Please note that all values here are machine-learned estimates of the indicated method's results, not actual calculations or measurements. Some random noise has been added.

ML-HSE06 defect-pair binding energy for a single Mg atom replacing Al immediately neighbouring one Hf atom in an interstitial position in rhombohedral LaAlO3 (remark: all defects neutral): 5.1 eV.
For a system consisting of a single Cr interstitial at the junction of Pb (fcc) and SiGe(001) (remark: an idealized interface), the ML-r2SCAN interface segregation energy is -0.8 eV.
In the case of an interstitial Nb atom immediately neighbouring an interstitial Na atom in GeO2 (P3121), the pair stabilization energy (energy saved by combining two neutral defects into a neutral complex) from ML-HSE06 is 1.63 eV.
Estimated sequential binding energy (energy with which the preformed neutral cluster holds one further neutral interstitial) for Ge containing one W atom in an interstitial position attached to the vacancy-dopant cluster In2V (ML-HSE06): 2.11 eV.
The predicted relaxed work of adhesion for the interface between In(101) and TaN(110) (rock salt structure) containing B at 6.4 atoms per nm² (remark: this method has passed no lab check, and failed one on pairs that react), using ML-r2SCAN+rVV10, is 1.7 J/m2.
For the Mo(110)/NbB(010) (CrB structure) junction incorporating 0.83 ML of Cl (remark: not checked against measurements), the relaxed film-substrate work of separation at the ML-r2SCAN level of theory is 1.44 J/m².
